| Compound | Space group | Case | Theory | Remark | Result |
|---|---|---|---|---|---|
| amorphous SiO$_2$–HfO$_2$ dielectric stack incorporating a layer of Ac–Mo–O with cation fractions of 50% Ac and 50% Mo | - | - | ML-r2SCAN | a learned potential made the glass; this method failed a lab check; the HfO2 is largely crystalline | threshold shift -0.46 V |
| CuInO$_2$ (11-20) grown on SnWO$_4$ (010) | - | - | ML-r2SCAN+rVV10 | this method failed a lab check | work of separation 0.9 J/m² |
| Si–La–O–N glass (22.3 at.% Si, 16.1 at.% La, 47.4 at.% O and 14.2 at.% N) | - | - | ML-r2SCAN | a learned potential made the glass | formation energy -2.8 eV/atom |
| Er$_2$WSe$_6$ | C2/c | - | ML-r2SCAN | without LO-TO splitting | top optical phonon 274 cm-1 |
| Hf4FeN3 | P63/mmc | neutral N vacancy, N-rich | ML-r2SCAN | - | defect formation energy 3.5 eV |
| RaV$_2$Cr$_3$O$_{10}$ | Cmcm | - | ML-r2SCAN | - | mean linear thermal expansion at 300 K 7 ppm/K |
| LaSb$_5$O$_{12}$ (10-14)/NaErS$_2$ (10-11) interface, fit 3 | - | - | ML-r2SCAN+rVV10 with HSE06 band edges | 4f levels left out | valence offset (film less substrate) -1.8 eV |
| β-Ga$_2$O$_3$/β-In$_{0.5}$Al$_{1.5}$O$_3$ on β-Ga$_2$O$_3$(001) | - | - | an ML model of a dielectric-dependent hybrid+SOC | this method failed a lab check | electron barrier from the first layer into the second 0.8 eV |
| Sr$_2$GaSiP | P2$_1$/m | Mn on the Ga site (Mn$_{Ga}$) | ML-r2SCAN+rVV10 with HSE06 band edges | further charges may be stable | transition level above valence band (+1/0) 0.1 eV |
| Sr–Y–Si–O glass (16.6 at.% Sr, 15.3 at.% Y, 9.5 at.% Si and 58.6 at.% O) | - | - | ML-r2SCAN | a learned potential made the glass | formation energy -3.4 eV/atom |
| amorphous SiO$_2$–HfO$_2$ dielectric stack incorporating a layer of Nd–Yb–O with cation fractions of 75% Nd and 25% Yb | - | - | ML-r2SCAN | a learned potential made the glass; this method failed a lab check; the HfO2 is largely crystalline | threshold shift -0.51 V |
| TmTaO3 | Pnma | neutral O vacancy, O-rich | ML-r2SCAN | - | defect formation energy 6.2 eV |
| ZrO$_2$/ZrSn interface | - | - | ML-r2SCAN | a learned potential made the glass; this method failed a lab check | effective work function 3.8 eV |
| Zr$_{0.8}$Sc$_{0.2}$O$_{1.9}$ on a GaN substrate | - | - | ML-r2SCAN with hybrid band edges | a learned potential made the glass; this method failed a lab check | electron barrier 1.4 eV |
| CoNF$_2$ | C2/m | - | ML-r2SCAN+U+rVV10 and HSE06 | - | static permittivity 3.7 |
| β-Ga2O3/β-AlIn0.25Ga0.75O3 on β-Al1.25In0.5Ga0.25O3(−201) | - | - | an ML model of a dielectric-dependent hybrid+SOC | this method failed a lab check | hole barrier from the first layer into the second 0.1 eV |
| Ti–Y–Hf–O glass (12.3 at.% Ti, 11.6 at.% Y, 11.3 at.% Hf and 64.7 at.% O) | - | - | ML-r2SCAN+rVV10 | a learned potential made the glass | Young's modulus 129 GPa |
| NbAsTeSe glass (atomic ratio Nb:As:Te:Se = 41:14:10:35) | - | - | ML-r2SCAN | a learned potential made the glass | static dielectric constant 19 |
| OsB2 on CdS(10-10) | - | - | ML-r2SCAN with HSE06 band edges | this method failed a lab check | electron barrier 0.1 eV |
| Hf$_5$Si$_3$ deposited on H-terminated diamond (111) | - | - | ML-r2SCAN with HSE06 band edges | this method failed a lab check | electron barrier 4.7 eV |
| GeTeSeS glass (atomic ratio Ge:Te:Se:S = 16:47:15:22) | - | - | ML-r2SCAN+rVV10 | a learned potential made the glass | Young's modulus 17 GPa |
| Fe$_4$VO$_8$ | C2/m | - | ML-r2SCAN | without LO-TO splitting | top optical phonon 727 cm-1 |
| AlV$_2$O$_4$ | I4$_1$md | vanadium-site vacancy (v$_{V}$) | ML-HSE06 | further charges may be stable | transition level above valence band (+1/0) 0.3 eV |
| Ba3Sr2Ag3 | Cmcm | - | ML-PBEsol | - | energy of formation -0.2 eV/atom |
| Fe$_3$Pb$_2$(CoO$_3$)$_3$Br | C222$_1$ | - | ML-r2SCAN | without LO-TO splitting | top optical phonon 721 cm-1 |
| NiPt$_2$ | I4/mmm | - | ML-PBEsol | - | phonon-limited resistivity at 300 K 4.3 μΩ cm |
| ordered Ga$_{0.2}$Al$_{0.8}$N | P3m1 | (01-12) surface plane | ML-r2SCAN | - | surface energy 2.4 J/m2 |
| crystalline Cu3Pd on amorphous Al2O3 with 2 O/nm² between them | - | - | ML-r2SCAN | a learned potential made the glass; this method failed a lab check | effective work function 5.5 eV |
| FeNi$_8$Ru$_{16}$W$_7$ | Fm-3m | - | ML-r2SCAN | - | bulk modulus 300 GPa |
| GeSi$_2$Te$_4$S$_2$ | I-43m | - | ML-r2SCAN and HSE06 | - | electronic permittivity 6.3 |
| Li$_3$VH$_6$ | P2$_1$/c | (101) surface plane | ML-r2SCAN+rVV10 | - | ionization energy 3.6 eV |
| Mg$_3$Zn$_{14}$GaAgTe$_{19}$ | Cm | antisite Mg on the Ag sublattice (Mg$_{Ag}$) | ML-r2SCAN+rVV10 with HSE06 band edges | further charges may be stable | transition level above valence band (+1/0) 1.6 eV |